crystal & method & remark & result \\
\hline
KPrS$_{2}$(10$\bar{1}$4) on a LaRh(010) substrate & ML-r2SCAN+rVV10 & this method failed a lab check & interface separation energy 1.02 J m-2 \\
amorphous zirconium titanium germanium silicon oxide (Ti/(Zr+Ti+Ge+Si) = 0.25, Ge/(Zr+Ti+Ge+Si) = 0.15, Si/(Zr+Ti+Ge+Si) = 0.13) & ML-r2SCAN+rVV10 & a learned potential made the glass & mass density ρ$_{m}$ 4.49 g/cm^3 \\